{"formula": "Nd3CoAlSe7", "sg": "C2, no. 5", "xc": "ML-r2SCAN", "remark": "4f levels left out", "predicted gap slope with log volume [eV]": 2.27}